Estimates for ideal, clean interfaces

cubic VH2(111)/tetragonal PdHg(101) by ML-estimated r2SCAN+rVV10 => ideal work of separation 1.71 J m⁻²
rock-salt KH(110)/tetragonal AlInP2(112) [zincblende (110)] by ML-estimated r2SCAN+rVV10 => ideal work of separation 1.32 J m⁻²
fcc Pt(110)/rhombohedral NaYS2(10-14) by ML-estimated r2SCAN+rVV10 (remark: this method failed a lab check: work of separation) => ideal work of separation 2.06 J m⁻²
hexagonal HfB2(0001)/1T-PtTe2(0001) by ML-estimated r2SCAN+rVV10 => ideal work of separation 2.42 J m⁻²
orthorhombic Nb2B3(010)/L12 CuAu3(100) by ML-estimated r2SCAN+rVV10 => ideal work of separation 3.63 J m⁻²
orthorhombic ScGe2(021)/rhombohedral RbHoSe2(10-14) by ML-estimated r2SCAN+rVV10 (remark: this method failed a lab check: work of separation) => ideal work of separation 0.6 J m⁻²
hexagonal Nb2AlC(0001)/hexagonal Zr(10-10) by ML-estimated r2SCAN+rVV10 => ideal work of separation 4.19 J m⁻²
tetragonal Zr3Te(100)/tetragonal SrWO4(001) by ML-estimated r2SCAN+rVV10 (remark: this method failed a lab check: work of separation) => ideal work of separation 1.59 J m⁻²
hexagonal ScTe(10-13)/cubic NiAl(111) by ML-estimated r2SCAN+rVV10 => ideal work of separation 2.74 J m⁻²
Pm-3m YZn(111) on R-3m RbLaS2(0001) by ML-estimated r2SCAN+rVV10 (remark: this method failed a lab check: work of separation) => ideal work of separation 0.25 J m⁻²
α-Ga(001)/trigonal Ti2O(0001) by ML-estimated r2SCAN+rVV10 => ideal work of separation 3.42 J m⁻²
P-6m2 TaN(11-20) on Pm-3m YbPd(110) by ML-estimated r2SCAN+rVV10 => ideal work of separation 2.8 J m⁻²